Estimates for ideal, clean interfaces

ML-predicted r2SCAN+rVV10 predicts that Cmcm ScGe(010) on top of Fd-3m Si(110) (remark: this method failed a lab check: work of separation) has a work of separation of 2.04 J/m².
ML-predicted r2SCAN+rVV10 gives Pmc21 AlGaN2(110) [wurtzite (10-10)] on I4/mmm Ca2ZnN2(110) a work of separation of 1.38 J/m².